Estimates for ideal, clean interfaces

We ran ML-r2SCAN+rVV10 on trigonal NiTe$_2$ (0001) on kagome CoSn (0001) and found that its work of separation per unit area is 1.75 J m-2.

When cubic TaN (100) on tetragonal W$_5$Si$_3$ (100) is calculated with ML-r2SCAN+rVV10, the work of separation per unit area is 2.05 J m-2.

We ran ML-r2SCAN+rVV10 on cubic Ge (110) on cubic Cu$_3$NbS$_4$ (110) and found that its work of separation per unit area is 1.05 J m-2.

We ran ML-r2SCAN+rVV10 on tetragonal SrGa$_4$ (112) on cubic LaS (100) and found that its work of separation per unit area is 1.06 J m-2.